Rough figures, taken from calculations and perturbed at random

Compound; Space group; System; Functional; Remark; Result
HfO2; Pca21; first-neighbour pair formed by La on the Hf sublattice and Al at a site normally held by Hf; approximate HSE06; the host may rearrange around Al_Hf–La_Hf(0); reaction energy gain for Al_Hf(0) + La_Hf(0) → Al_Hf–La_Hf(0) 1.43 eV
crystalline InGaZnO4, with Ga and Zn ordered in rows; -; Ga on Zn's site next to Si on Ga's site; approximate HSE06; -; binding energy at E_F = mid-gap -0.64 eV
α-quartz SiO2; -; first-neighbour pair formed by Li at an interstitial site and one S atom in place of a host O atom; approximate HSE06; "S_O–Li_i(+1) is lower with its parts further apart; the host may rearrange around S_O–Li_i(-1)"; location of ε(+1/-1) above the valence band edge 6.21 eV
α-Al2O3; -; N on O's site next to N on O's site; approximate HSE06; -; binding energy for E_F pinned at the conduction band's bottom -0.35 eV
CoSi2; -; P_Si–V_Si pair, fluorite-type; approximate r2SCAN; -; diffusion barrier (in all three dimensions) 2.02 eV
Ga2O3; -; N on interstitial sites carrying total charge +3, β-phase; approximate r2SCAN; -; energy barrier for diffusion (excluding formation) (along [0 1 0]) 0.03 eV
bixbyite In2O3; -; Al atom occupying an In site paired with a Mo atom occupying an In site; approximate HSE06; -; binding energy (positive if they attract) (Al_In(0) + Mo_In(+3) → Al_In–Mo_In(+3)) 0 eV
wurtzite AlN; -; O on the N site beside substitutional Hf on the Al sublattice; approximate HSE06; -; binding energy (positive if they attract) (Hf_Al(+1) + O_N(+1) → Hf_Al–O_N(+2)) -0.75 eV
La2O3; P-3m1; In migration by the interstitial mechanism, hexagonal, charge +1; approximate HSE06; -; migration barrier (within the (0 0 1) plane) 0.79 eV
SiGe; F-43m; Fe migration by the interstitial mechanism, ordered zinc-blende, charge +1, unpaired electrons: 3; approximate r2SCAN; The search reached its limit of time before it had tried every likely hop, so a lower path is likelier than usual; kinetic barrier to long-range diffusion (in all three dimensions) 1.29 eV
zinc-blende GaSb; -; single H interstitial immediately neighbouring a vacant Sb site; approximate HSE06; "v_Sb–H_i can rearrange into a lower defect; v_Sb(-1) can rearrange into a lower defect; v_Sb can rearrange into a lower defect"; binding energy (positive if they attract) (v_Sb(-1) + H_i(+1) → v_Sb–H_i(0)) 1.93 eV
diamond-cubic Ge; Fd-3m; As atom occupying a Ge site paired with a N_Ge substitution; approximate HSE06; -; binding energy evaluated at the valence band's top 0.04 eV
4H-SiC; -; 1NN complex of a single Al atom replacing Si with O at a site normally held by C; approximate HSE06; -; E_B (neutral) 3.42 eV
wurtzite GaN; -; F_N-Mn_Ga complex; approximate HSE06; -; thermodynamic +1/-1 level above the valence band 2.81 eV
silicon; -; As on Si's site next to C on Si's site; approximate HSE06; -; binding energy (positive if they attract) (As_Si(+1) + C_Si(0) + 2 e⁻ → As_Si–C_Si(-1)) 0.25 eV
zinc-blende CdTe; F-43m; As_Te substitutional defect in the first coordination shell of a vacant Cd site; approximate HSE06; As_Te–v_Cd can rearrange into a lower defect; binding energy (positive if they attract) (As_Te(-1) + v_Cd(-1) → As_Te–v_Cd(-2)) 0.03 eV
bixbyite Y2O3; -; vacant Y site with Ca occupying one Y site as its nearest neighbour; approximate HSE06; "Ca_Y–v_Y(+2) can rearrange into a lower defect; the host may rearrange around Ca_Y–v_Y(+2); the host may rearrange around Ca_Y–v_Y(+1)"; CBM-referenced depth of ε(+2/+1) 5.46 eV
InGaAs2; -; W_int(+2), ordered zinc-blende, unpaired electrons: 2; approximate r2SCAN; "The search reached its limit of time before it had tried every likely hop, so a lower path is likelier than usual; If the spin changes on the way, to 4 unpaired electrons, the barrier in HSE06 could be as low as 0.90 eV"; migration barrier (within the (0 0 1) plane) 1.18 eV
zinc-blende GaAs; -; single B atom replacing Ga and the Zn-on-Ga substitution on neighbouring sites; approximate HSE06; -; binding energy with pair and constituents neutral -0.05 eV
hafnon, HfSiO4; -; Si_Hf-Y_Hf pair; approximate HSE06; -; charge-conserving binding energy for Si_Hf(-1) + Y_Hf(-1) → Si_Hf–Y_Hf(-2) 0.22 eV
monoclinic ZrO2; -; 1NN complex of the Sr_Zr substitutional defect with a single Cl atom replacing O; approximate HSE06; "Cl_O–Sr_Zr(+1) has rearranged away from the named sites; the host may rearrange around Cl_O–Sr_Zr(+1)"; transition level above valence band (+1/-1) 1.06 eV
AlAs; F-43m; -2 state of vacancy-assisted Si on Al sites (with V_Al), zinc-blende; approximate r2SCAN; -; energy barrier for diffusion (excluding formation) (in all three dimensions) 2.17 eV
tetragonal SrTiO3; I4/mcm; nearest-neighbor pair of a V_Sr vacancy and a vacant Sr site; approximate HSE06; "sensitive to the host's soft mode; the perfect host can distort, which the reference lacks; the host may rearrange around v_Sr–v_Sr(0); the host may rearrange around v_Sr–v_Sr(-1)"; transition level above valence band (0/-1) 0.47 eV
Hf0.5Zr0.5O2 in hafnia's polar orthorhombic form, with Hf and Zr in alternate (001) planes; -; nearest-neighbor pair of Ta in place of one Hf atom and a La_Hf substitution; approximate HSE06; the host may rearrange around La_Hf–Ta_Hf(+2); +2/+1 thermodynamic level (from VBM) 0.08 eV
C; -; -2 state of Ga on C moving with a neighbouring V_C, diamond-cubic, unpaired electrons: 1; approximate r2SCAN; r2SCAN's barrier changed by -0.39 eV from the smaller supercell to the larger, so it may not be converged in the cell's size; migration barrier (in all three dimensions) 8.5 eV
rutile TiO2; -; Al on Ti's site next to Ga on Ti's site; approximate HSE06; "sensitive to the host's soft mode; the host may rearrange around Al_Ti–Ga_Ti(+1)"; binding energy (positive if they attract) (Al_Ti(+1) + Ga_Ti(0) → Al_Ti–Ga_Ti(+1)) 0.74 eV
cubic BN; -; complex of C at a B site and S replacing a N atom; approximate HSE06; "C_B–S_N(-2) can rearrange into a lower defect; C_B–S_N(-2) has rearranged away from the named sites; C_B–S_N can rearrange into a lower defect"; association energy for C_B(-1) + S_N(+1) + 2 e⁻ → C_B–S_N(-2) 1.95 eV
B4 ZnO; -; Zn monovacancy paired with one Li atom in place of a host Zn atom at nearest-neighbour distance; approximate HSE06; Li_Zn probably holds its hole too weakly here; complex binding energy with E_F at mid-gap -0.05 eV